Estimates from a network trained on simulations for real and hypothetical materials:

compound  symmetry  functional  result
Ti3Pd2Al4  P3121, trigonal  ML-r²SCAN  interband ε2 at 2 eV 20.9
Mg2ZrPd8  C2/m, monoclinic  ML-r²SCAN  interband ε2 at 0.5 eV 71